compound, theory, remark, static dielectric constant
Si0.69Ba0.25Zr0.06Ox glass, ML-r2SCAN, a learned potential made the glass, 7.8
amorphous Ta57Si16Hf15Ti12 oxide, ML-r2SCAN, a learned potential made the glass, 15.4